Estimates from a network trained on simulations for known or invented materials (not calculations)

## Na2Sn2S3 (C2/c)
ML-r²SCAN + spin-orbit coupling results
k-linear spin-splitting coefficient of the valence band: 0.0000 eV Å